Estimates, from a fitted model

# ML-estimated band gap energy [eV]; ML-estimated formation enthalpy [eV atom⁻¹]
Rb8NaYbPd2S10, 1.46, -1.21
H0.94Y0.06N, 4.85, 0.00
AlW4Se8, 0.68, -0.63
Sr2Sb2Se5, 1.22, -1.12
Mn0.48Zn0.52SiN2 (Pna2_1, orthorhombic), 3.75, -1.01
Sr2GeS4, 3.11, -1.64
MnH4C3N3ClO, 3.91, -0.38
K1.8Cs0.2TeI6, 1.42, -0.81